Please note that all values here are machine-learned estimates of the indicated method's results, not actual calculations or measurements. Some random noise has been added.

Our ML-estimated DFT-HSE06 estimate of the pairing energy (positive means attraction) for neutral defects for the Zn(Sn)–Clᵢ center in cassiterite (SnO₂) is 2.77 eV.
If you need the binding energy for neutral pair from neutral constituents (isolated defects minus complex) for the (Fᵢ + Fᵢ) complex in tetragonal GeO₂, ML-estimated DFT-HSE06 gives about 1.5 eV.
[ML-estimated DFT-r2SCAN] The relaxed separation energy per unit area for gold(111) in contact with aluminum fluoride (01-12) across an interface containing 8.3e14 carbon atoms per square centimetre (remark: not checked against measurements) is 0.26 J/m2.
Result for interstitial O next to interstitial Ti in InGaZnO4 (P2/m, an ordered alloy), ML-estimated DFT-HSE06 level, association energy (neutral pair from neutral constituents, > 0 is attractive): 4.2 eV.
The impurity-modified work of separation that ML-estimated DFT-r2SCAN assigns to the niobium(110)-on-magnesium titanate (10-14) interface carrying hydrogen at a coverage of 0.44 ML (remark: not checked against measurements) is about 1.3 J/m2.
The table lists the ML-estimated DFT-r2SCAN relaxed work of adhesion for a layer of lead(111) on a substrate of B-terminated tantalum diboride (0001) with sulfur at 0.43 monolayer coverage sandwiched between them (remark: not checked against measurements) as about 0.6 J/m2.
For arsenic on the Si sublattice at the plane of contact between NiGa and silicon(111) (remark: an idealized interface), we find the ML-estimated DFT-r2SCAN segregation energy per dopant atom to be about -0.50 eV.
In this work, the pairing energy (neutral pair from neutral constituents, energy cost of separating the pair) for the (Bi_{Be}–Bi_{O}) defect complex in wurtzite beryllium monoxide at the ML-estimated DFT-HSE06 level is 2.8 eV.
As for arsenic at a site normally held by Ge sitting between the silver (fcc) film and the germanium(110) surface (remark: an idealized interface), the segregation energy per atom (most stable interface position minus a position inside the semiconductor) with ML-estimated DFT-r2SCAN comes out at -1.1 eV.
If you need the binding energy (positive if bound) for neutral pair from neutral constituents for a gold–silver defect pair ($\mathrm{Au_{Ge}}$–$\mathrm{Ag_{Ge}}$) in α-Ge, ML-estimated DFT-HSE06 gives 0.09 eV.
Q: What is the ML-estimated DFT-r2SCAN segregation energy per atom (most stable interface position minus a position inside the semiconductor) for the S_i defect at the buried interface of platinum silicide-covered germanium(110) (remark: an idealized interface)? A: -1.2 eV.
For a substitutional Li impurity at the Si site next to interstitial Cl (Li(Si)–Cl(i)) in ZrSiO4 (I4_1/amd), the binding energy (positive if they attract) (between neutral defects) at the ML-estimated DFT-HSE06 level of theory is 5.17 eV.
The ML-estimated DFT-HSE06 result for the overall cluster binding energy (all species neutral, positive when more stable than the fully separated parts) of the vacancy-dopant cluster B2PV in diamond-cubic germanium is about 1.4 eV.
The value we adopt for the ML-estimated DFT-HSE06 binding energy (positive if they attract) (between neutral defects) of the H-B pair (H_i–B_i) in wurtzite ZnO is about 1.5 eV.
